Estimated by a model fitted to DFT

Task: estimate the ML-predicted HSE06 result for Zn substituting for C immediately neighbouring an interstitial H atom in 4H-SiC (remark: shallow levels aren't counted).
Answer: 0/-1 level, VBM-referenced 1.2 eV